Estimates for ideal, clean interfaces

compound, theory, work of separation [J m⁻²]
ScAl3 (110) [Pm-3m] grown on VH2 (111) [Fm-3m], ML-predicted r²SCAN+rVV10, 1.9
PtSi (011) [Pnma] grown on Rh (111) [Fm-3m], ML-predicted r²SCAN+rVV10, 3.7
Ba3GeO (010) [Pnma] grown on TiO2 (112) [I4_1/amd], ML-predicted r²SCAN+rVV10, 1
TaSb2 (001) [C2/m] grown on Hf3Si2 (100) [P4/mbm], ML-predicted r²SCAN+rVV10, 3.5